Estimates, from a fitted model

Columns: ML-estimated band gap [eV]; ML-estimated formation enthalpy [eV/at.]; ML-estimated melting point [K]
Ba$_{2}$As$_{1.5}$Sb$_{0.5}$S$_{5}$ is 1.97 -1.24 1100
Ag$_{9}$Cs$_{3}$P$_{4}$S$_{16}$ is 2.72 -0.55 970
rhombohedral Br$_{8}$Ga$_{3}$ (#166) is 4.28 -1.05 400
Sn0.01Hg0.99O is 2.29 -0.48 860
Mn$_{0.95}$Sr$_{0.05}$Sb$_{2}$Se$_{4}$ is 0.56 -0.45 900
In1.09Al0.91HgSe4 is 1.93 -0.68 1200
AlAg3Se3 is 1.65 -0.46 1100
CdGeNa$_{2}$S$_{4}$ is 2.93 -0.95 1100
Cl$_{5}$KSn$_{2}$ is 3.86 -1.40 560
monoclinic AgCu$_{3}$O$_{6}$Sn$_{2}$ (#15) is 1.94 -1.14 1300
orthorhombic KS$_{3}$YbZn (#63) is 2.43 -1.67 1400
GdGa$_{0.6}$In$_{2.4}$S$_{6}$ is 1.88 -1.18 1300
Cr$_{0.85}$Sc$_{0.15}$OCl is 2.44 -2.17 1400
CaNa$_{2}$O$_{2}$ is 5.25 -2.23 1700
Bi4CdS7 is 1.06 -0.39 1100
Mn$_{3}$AsSe$_{4}$I is 1.98 -0.57 1100